Estimates, from a fitted model

Columns: ML-estimated bulk modulus B [GPa]; ML-estimated thermal conductivity [W/(m K)]; ML-estimated atomic volume [Å³ per atom]
Cr₆Sr is 93 7.2 15.73
F₁₀Fe₃K₄ is 61 2.3 14.54
CeGeO₄ is 171 8.0 12.67
Ca5Ta6Mn3O26 is 145 1.9 11.91
Mn₅O₁₇Tb₅ is 206 3.6 11.23
Hf2N is 192 25 15.35
Pr₀.₉₂Ni₄Sb₇.₅₁Sn₄.₄₉ is 84 12 22.7
Eu₂Mn is 18.6 1.8 33.9